Approximate values from a learned model (not simulated directly).

Formula	Space group	Case	Method	Remark	Result
hexagonal CdS (10-10) covered by B2 PrMg (100)	-	-	ML-r2SCAN+rVV10 with HSE06 band edges	this method failed a lab check; 4f levels left out	electron injection barrier -0.04 eV
Be3Zn5Hg2Se10 (beryllium zinc mercury selenide)	P-1, #2	Zn-on-Se antisite	ML-HSE	further charges may be stable	(+/0) CTL above the VBM 1.33 eV
BaTeO2(SO4)	P21/c, #14	-	ML-r²SCAN	without LO-TO splitting	highest-frequency Γ mode without LO–TO splitting 1179 1/cm
melt-quenched amorphous Co-Ga-Zr (24 at.% Ga and 16 at.% Zr, balance Co)	-	-	ML-r²SCAN	a learned potential made the glass	ΔE_form -0.12 eV/atom
MoSeS	P-3m1, #164	S-site N	ML-HSE	further charges may be stable	(+/0) CTL above the VBM 0.01 eV
Ba8Rh3O (barium rhodium oxide)	R-3m, #166	-	ML-HSE	-	predicted VBM–CBM gap 0.00 eV
Cu2CdSiS4	Pmn21, #31	Cu-site Mg	ML-r2SCAN with HSE06 band edges	further charges may be stable	(+/0) CTL above the VBM 2.28 eV
bcc Na (110)/cubic CdS (110)	-	-	ML-r2SCAN+rVV10	this method failed a lab check	ideal work of separation (W_sep) 1.02 J/m2
Al4PbO8 (aluminum lead oxide)	C2/m, #12	(111) surface plane	ML-r2SCAN+U+rVV10	-	ionization potential 7.30 eV
CaO (calcium oxide)	Fm-3m, #225	interstitial Ca diffusion, ion charge: 2, path: the easiest	ML-r2SCAN on a learned potential's paths	-	migration energy 0.78 eV
Ca-Pt-In-Al compound Ca2Pt2In3Al	Cm, #8	-	ML-r²SCAN	-	plasma frequency 4.54 eV
Ba11Ta6S26 (barium tantalum sulfide)	P1, #1	Ta–Ba exchange defect, charge: 0	ML-r2SCAN+rVV10	-	site-exchange energy for two neighboring atoms 3.83 eV